Task: estimate the ML-r2SCAN meta-GGA result for Sc2Ga2Bi in P-3, trigonal.
Answer: CIE 1976 lightness 78.1

Q: What does ML-r2SCAN meta-GGA give for BaLa4Ca8 in C2/m?
A: The average sound velocity is 1.97 km s⁻¹.